Estimates, from a fitted model

Columns: ML-estimated fundamental band gap [electron-volts]; ML-estimated characteristic Debye temperature [K]; ML-estimated polycrystalline bulk modulus [GPa]; ML-estimated volume per atom [Å³]; ML-estimated high-frequency dielectric constant
Y$_2$HfSe$_{0.1}$S$_{4.9}$: 1.7 320 90 20.2 7.8
Ir1.302Zr0.558CuS4: 0.76 283 110 17.75 11.6
In$_3$AgAs$_2$Se$_2$: 0.50 204 51 27.4 9.4
CrH$_9$Cl$_3$N$_3$ (P-1, triclinic): 2.9 329 20 11.38 2.87
SrNa$_2$SiSe$_5$: 2.8 210 28 26.3 4.85
HfZr$_2$Pd$_2$S$_8$: 0.9 248 51 20.4 9.6
Ga$_6$S$_7$: 2.6 260 35 21.9 6.1
NiGeSe: 0.39 344 120 16.24 28.6
GdFeSi$_2$O$_7$ (P2$_1$/m, monoclinic): 3.0 521 130 11.59 3.47
C2/m KGaBr3: 3.7 133 14 32.5 3.20
Cs$_2$NaLaCl$_{5.95}$Br$_{0.05}$: 6.8 180 19 33.0 2.64
CdZnSi$_2$P$_4$: 2.2 407 90 20.0 9.3
Li0.02Na0.98B3P2S10: 3.4 261 19 21.5 4.40
SrMgSiSe$_{3.6}$Te$_{0.4}$: 2.7 230 38 26.7 5.4
LiZnB$_{0.99}$Fe$_{0.01}$O$_3$: 3.3 488 90 9.91 2.88
Rb0.2K0.8Cd4As3: 0.47 182 38 26.2 12.2